Machine-learning estimates for real and hypothetical materials

an ML model of a dielectric-dependent hybrid+SOC run on β-Al0.75Ga1.25O3/β-Al0.75In0.5Ga0.75O3 on β-In2O3(001) (remark: this method failed a lab check) finished: electron barrier from β-Al0.75Ga1.25O3 into β-Al0.75In0.5Ga0.75O3 = -0.30 eV
an ML model of a dielectric-dependent hybrid+SOC run on PbHf0.25Ti0.75O3/BaSnO3 on BaHf0.25Sn0.75O3(001) (remark: this method failed a lab check) finished: electron barrier from PbHf0.25Ti0.75O3 into BaSnO3 = -0.76 eV
an ML model of a dielectric-dependent hybrid+SOC run on K0.5Na0.5NbO3/NaSbO3 on Ba0.5Sr0.5TiO3(001) (remark: this method failed a lab check) finished: electron barrier from K0.5Na0.5NbO3 into NaSbO3 = -0.70 eV
an ML model of a dielectric-dependent hybrid+SOC run on β-Al0.25In0.5Ga1.25O3/β-(AlxGa1−x)2O3 (x = 0.125) grown on β-Ga2O3(001) (remark: this method failed a lab check) finished: electron barrier from β-Al0.25In0.5Ga1.25O3 into β-Al0.25Ga1.75O3 = 0.39 eV
an ML model of a dielectric-dependent hybrid+SOC run on BaZrO3/BiScxIn1−xO3 (x = 0.75) grown on LaInO3(001) (remark: this method failed a lab check) finished: electron barrier from BaZrO3 into BiSc0.75In0.25O3 = -0.78 eV
an ML model of a dielectric-dependent hybrid+SOC run on SrxPb1−xSnO3 (x = 0.5)/SrZrxHf1−xO3 (x = 0.75) grown on Ba0.5Pb0.5Hf0.75Sn0.25O3(001) (remark: this method failed a lab check) finished: electron barrier from Sr0.5Pb0.5SnO3 into SrZr0.75Hf0.25O3 = 1.98 eV
an ML model of a dielectric-dependent hybrid+SOC run on NaTaO3/BaxPb1−xTiO3 (x = 0.5) grown on K0.5Ag0.5Ta0.25Nb0.75O3(001) (remark: this method failed a lab check) finished: electron barrier from NaTaO3 into Ba0.5Pb0.5TiO3 = -0.55 eV
an ML model of a dielectric-dependent hybrid+SOC run on β-AlGaO3/β-AlInxGa1−xO3 (x = 0.5) grown on β-Al0.5In0.5GaO3(−201) (remark: this method failed a lab check) finished: electron barrier from β-AlGaO3 into β-AlIn0.5Ga0.5O3 = -0.34 eV
an ML model of a dielectric-dependent hybrid+SOC run on YInO3/LaLuO3 grown on KTa0.75Nb0.25O3(001) (remark: this method failed a lab check) finished: electron barrier from YInO3 into LaLuO3 = 2.09 eV
an ML model of a dielectric-dependent hybrid+SOC run on β-Al1.5In0.25Ga0.25O3/β-(AlxGa1−x)2O3 (x = 0.375) grown on β-AlIn0.5Ga0.5O3(010) (remark: this method failed a lab check) finished: electron barrier from β-Al1.5In0.25Ga0.25O3 into β-Al0.75Ga1.25O3 = -0.21 eV
an ML model of a dielectric-dependent hybrid+SOC run on CaxPb1−xSnO3 (x = 0.5)/NaSbO3 grown on PbHfO3(001) (remark: this method failed a lab check) finished: electron barrier from Ca0.5Pb0.5SnO3 into NaSbO3 = -1.81 eV
an ML model of a dielectric-dependent hybrid+SOC run on β-AlGaO3/β-AlInxGa1−xO3 (x = 0.25) grown on β-In0.25Ga1.75O3(001) (remark: this method failed a lab check) finished: electron barrier from β-AlGaO3 into β-AlIn0.25Ga0.75O3 = -0.31 eV
an ML model of a dielectric-dependent hybrid+SOC run on BiGaO3/SrHfxSn1−xO3 (x = 0.25) grown on GdScO3(001) (remark: this method failed a lab check) finished: electron barrier from BiGaO3 into SrHf0.25Sn0.75O3 = 0.89 eV
an ML model of a dielectric-dependent hybrid+SOC run on β-Al0.75In0.5Ga0.75O3/β-Al1.25In0.5Ga0.25O3 grown on β-In0.25Ga1.75O3(010) (remark: this method failed a lab check) finished: electron barrier from β-Al0.75In0.5Ga0.75O3 into β-Al1.25In0.5Ga0.25O3 = 0.43 eV
an ML model of a dielectric-dependent hybrid+SOC run on β-Al1.5In0.25Ga0.25O3/β-(AlxGa1−x)2O3 (x = 0.625) grown on β-AlInO3(001) (remark: this method failed a lab check) finished: electron barrier from β-Al1.5In0.25Ga0.25O3 into β-Al1.25Ga0.75O3 = 0.16 eV
an ML model of a dielectric-dependent hybrid+SOC run on La0.5Bi0.5Al0.5Lu0.5O3/KTaxNb1−xO3 (x = 0.75) grown on K0.5Ag0.5NbO3(001) (remark: this method failed a lab check) finished: electron barrier from La0.5Bi0.5Al0.5Lu0.5O3 into KTa0.75Nb0.25O3 = -1.25 eV
an ML model of a dielectric-dependent hybrid+SOC run on KTaxNb1−xO3 (x = 0.75)/PbHfO3 grown on NdGaO3(001) (remark: this method failed a lab check) finished: electron barrier from KTa0.75Nb0.25O3 into PbHfO3 = 0.61 eV
an ML model of a dielectric-dependent hybrid+SOC run on CaSnO3/LaAlxSc1−xO3 (x = 0.25) grown on SrHf0.25Ti0.75O3(001) (remark: this method failed a lab check) finished: electron barrier from CaSnO3 into LaAl0.25Sc0.75O3 = 2.20 eV
an ML model of a dielectric-dependent hybrid+SOC run on BaxPb1−xZrO3 (x = 0.5)/LaxBi1−xScO3 (x = 0.5) grown on SrHfO3(001) (remark: this method failed a lab check) finished: electron barrier from Ba0.5Pb0.5ZrO3 into La0.5Bi0.5ScO3 = -0.23 eV
an ML model of a dielectric-dependent hybrid+SOC run on SrZrxSn1−xO3 (x = 0.75)/CaTiO3 grown on CaZr0.5Sn0.5O3(001) (remark: this method failed a lab check) finished: electron barrier from SrZr0.75Sn0.25O3 into CaTiO3 = -1.96 eV
an ML model of a dielectric-dependent hybrid+SOC run on β-AlInxGa1−xO3 (x = 0.5)/β-AlGaO3 grown on β-Ga2O3(010) (remark: this method failed a lab check) finished: electron barrier from β-AlIn0.5Ga0.5O3 into β-AlGaO3 = 1.06 eV
an ML model of a dielectric-dependent hybrid+SOC run on Ba0.5Sr0.5Sn0.5Ti0.5O3/BaxCa1−xTiO3 (x = 0.5) grown on SrTiO3(001) (remark: this method failed a lab check) finished: electron barrier from Ba0.5Sr0.5Sn0.5Ti0.5O3 into Ba0.5Ca0.5TiO3 = -1.34 eV
an ML model of a dielectric-dependent hybrid+SOC run on Ba0.5Pb0.5SnO3/SrSnO3 on YInO3(001) (remark: this method failed a lab check) finished: electron barrier from Ba0.5Pb0.5SnO3 into SrSnO3 = 0.54 eV
an ML model of a dielectric-dependent hybrid+SOC run on SrSnO3/NaTaxSb1−xO3 (x = 0.5) grown on PbSnO3(001) (remark: this method failed a lab check) finished: electron barrier from SrSnO3 into NaTa0.5Sb0.5O3 = 0.52 eV
an ML model of a dielectric-dependent hybrid+SOC run on β-AlxIn1−xGaO3 (x = 0.5)/β-(AlxGa1−x)2O3 (x = 0.375) grown on β-Al0.75In0.25GaO3(001) (remark: this method failed a lab check) finished: electron barrier from β-Al0.5In0.5GaO3 into β-Al0.75Ga1.25O3 = 0.66 eV
an ML model of a dielectric-dependent hybrid+SOC run on β-Ga2O3/β-(AlxGa1−x)2O3 (x = 0.625) grown on β-Ga2O3(−201) (remark: this method failed a lab check) finished: electron barrier from β-Ga2O3 into β-Al1.25Ga0.75O3 = 1.03 eV
an ML model of a dielectric-dependent hybrid+SOC run on NaTaO3/PbSnO3 grown on KNbO3(001) (remark: this method failed a lab check) finished: electron barrier from NaTaO3 into PbSnO3 = -0.27 eV
an ML model of a dielectric-dependent hybrid+SOC run on β-Al1.5In0.25Ga0.25O3/β-Al1.25In0.25Ga0.5O3 grown on β-Ga2O3(001) (remark: this method failed a lab check) finished: electron barrier from β-Al1.5In0.25Ga0.25O3 into β-Al1.25In0.25Ga0.5O3 = -0.21 eV
an ML model of a dielectric-dependent hybrid+SOC run on β-AlInxGa1−xO3 (x = 0.5)/β-(AlxGa1−x)2O3 (x = 0.25) grown on β-In0.25Ga1.75O3(−201) (remark: this method failed a lab check) finished: electron barrier from β-AlIn0.5Ga0.5O3 into β-Al0.5Ga1.5O3 = -0.08 eV
an ML model of a dielectric-dependent hybrid+SOC run on Ba0.5Pb0.5Hf0.75Ti0.25O3/LaScO3 grown on Ba0.5Pb0.5ZrO3(001) (remark: this method failed a lab check) finished: electron barrier from Ba0.5Pb0.5Hf0.75Ti0.25O3 into LaScO3 = 1.79 eV
an ML model of a dielectric-dependent hybrid+SOC run on β-Al0.25In0.5Ga1.25O3/β-Ga2O3 grown on β-Al0.5Ga1.5O3(−201) (remark: this method failed a lab check) finished: electron barrier from β-Al0.25In0.5Ga1.25O3 into β-Ga2O3 = 0.11 eV
an ML model of a dielectric-dependent hybrid+SOC run on SrZrxSn1−xO3 (x = 0.25)/KTaO3 grown on SrTiO3(001) (remark: this method failed a lab check) finished: electron barrier from SrZr0.25Sn0.75O3 into KTaO3 = -1.59 eV